Y3Al on amorphous ZrO2 with 2 O/nm² between them by ML-r²SCAN (remark: a learned potential made the glass) → unrelaxed W_ad 4.56 J/m²
largely disordered IrSr electrode on amorphous HfSiO4, with 2 interfacial O atoms per nm² by ML-r²SCAN (remark: a learned potential made the glass) → unrelaxed W_ad 2.51 J/m²
WCr electrode on amorphous Al2O3 by ML-r²SCAN (remark: a learned potential made the glass) → unrelaxed W_ad 2.51 J/m²
crystalline V3FeC4 electrode on amorphous Al2O3 by ML-r²SCAN (remark: a learned potential made the glass) → unrelaxed W_ad 0.86 J/m²
Pd3Ta electrode on amorphous HfO2, with 4.5 interfacial O atoms per nm² by ML-r²SCAN (remark: a learned potential made the glass) → unrelaxed W_ad 3.20 J/m²
NiZn on amorphous HfO2 by ML-r²SCAN (remark: a learned potential made the glass) → unrelaxed W_ad 1.23 J/m²
largely disordered HfW electrode on amorphous ZrO2, with 2 interfacial O atoms per nm² by ML-r²SCAN (remark: a learned potential made the glass) → unrelaxed W_ad 4.43 J/m²
crystalline Zn3MoC4 electrode on amorphous ZrO2, with 2 interfacial O atoms per nm² by ML-r²SCAN (remark: a learned potential made the glass) → unrelaxed W_ad 2.98 J/m²
IrSi3 electrode on amorphous Al2O3, with 4.5 interfacial O atoms per nm² by ML-r²SCAN (remark: a learned potential made the glass) → unrelaxed W_ad 2.56 J/m²
crystalline Hf3TiC4 on amorphous ZrO2 with 4.5 O/nm² between them by ML-r²SCAN (remark: a learned potential made the glass) → unrelaxed W_ad 4.32 J/m²
Ti electrode on amorphous ZrO2 by ML-r²SCAN (remark: a learned potential made the glass) → unrelaxed W_ad 4.85 J/m²
crystalline HfTa on amorphous Al2O3 with 7 O/nm² between them by ML-r²SCAN (remark: a learned potential made the glass) → unrelaxed W_ad 2.29 J/m²
Y3Co electrode on amorphous HfO2 by ML-r²SCAN (remark: a learned potential made the glass) → unrelaxed W_ad 3.59 J/m²
largely disordered Zr3Pt on amorphous Al2O3 with 2 O/nm² between them by ML-r²SCAN (remark: a learned potential made the glass) → unrelaxed W_ad 3.58 J/m²
IrCr electrode on amorphous ZrO2 by ML-r²SCAN (remark: a learned potential made the glass) → unrelaxed W_ad 2.83 J/m²
Bi3Mn on amorphous SiO2 by ML-r²SCAN (remark: a learned potential made the glass) → unrelaxed W_ad 0.04 J/m²
Au3Tl electrode on amorphous SiO2 by ML-r²SCAN (remark: a learned potential made the glass) → unrelaxed W_ad 0.10 J/m²
TiZr on amorphous HfO2 by ML-r²SCAN (remark: a learned potential made the glass) → unrelaxed W_ad 4.02 J/m²
NbSc electrode on amorphous ZrO2 by ML-r²SCAN (remark: a learned potential made the glass) → unrelaxed W_ad 4.61 J/m²
Cu3Ru electrode on amorphous Al2O3 by ML-r²SCAN (remark: a learned potential made the glass) → unrelaxed W_ad 1.17 J/m²
Mn3Mg on amorphous Al2O3 by ML-r²SCAN (remark: a learned potential made the glass) → unrelaxed W_ad 1.67 J/m²
Sb3Mo electrode on amorphous HfO2 by ML-r²SCAN (remark: a learned potential made the glass) → unrelaxed W_ad 0.29 J/m²
MoSi on amorphous ZrO2 with 4.5 O/nm² between them by ML-r²SCAN (remark: a learned potential made the glass) → unrelaxed W_ad 2.87 J/m²
crystalline CrN electrode on amorphous HfO2, with 2 interfacial O atoms per nm² by ML-r²SCAN (remark: a learned potential made the glass) → unrelaxed W_ad 3.07 J/m²
IrLu electrode on amorphous HfO2 by ML-r²SCAN (remark: a learned potential made the glass) → unrelaxed W_ad 3.48 J/m²
crystalline Lu on amorphous ZrO2 by ML-r²SCAN (remark: a learned potential made the glass) → unrelaxed W_ad 5.45 J/m²
crystalline Ti3HfN4 electrode on amorphous ZrO2, with 2 interfacial O atoms per nm² by ML-r²SCAN (remark: a learned potential made the glass) → unrelaxed W_ad 3.71 J/m²
PdHf electrode on amorphous Al2O3 by ML-r²SCAN (remark: a learned potential made the glass) → unrelaxed W_ad 2.74 J/m²
largely disordered Sr3Ag electrode on amorphous Al2O3, with 4.5 interfacial O atoms per nm² by ML-r²SCAN (remark: a learned potential made the glass) → unrelaxed W_ad 2.58 J/m²
crystalline Ta3MoN4 electrode on amorphous HfO2 by ML-r²SCAN (remark: a learned potential made the glass) → unrelaxed W_ad 1.33 J/m²
PtZn electrode on amorphous SiO2 by ML-r²SCAN (remark: a learned potential made the glass) → unrelaxed W_ad 0.39 J/m²
TaZn electrode on amorphous HfO2 by ML-r²SCAN (remark: a learned potential made the glass) → unrelaxed W_ad 1.49 J/m²